Estimates, from a fitted model

For each compound: ML-estimated Poisson's ratio; ML-estimated compression modulus [GPa]
Cd1 F1 Rh4 | 0.34 182
Fe₂.₇₄₅₁V₀.₀₈₄₉O₄ | 0.32 201
Bi1 Ho2 Nb1 S7 | 0.27 58
La₀.₉₆Mn₀.₁₂Ga₀.₈₈O₃ (Pnma, orthorhombic) | 0.30 172
Zr₀.₅₉Ti₀.₄₁C | 0.19 226
Ce1 Se1 Ti2 | 0.28 81
N1 O4 Ti2 V3 | 0.27 205
Ru2CoB2 | 0.31 309
Ba₂Pd₀.₉₆Ge₀.₀₄O₃ | 0.29 95
Ba1 Bi2 Gd2 O7 | 0.29 87
H2 O2 Sr1 | 0.24 31.8
Ga3 Hf3 N2 Zr2 | 0.24 162